# Neural-network predictions for known or invented materials (not calculations)

| compound | space group | system | method | adsorption energy of H by RPBE [eV] |
|---|---|---|---|---|
| ZrRhIr2 | I4/mmm | (112) surface | ML-RPBE | -0.67 |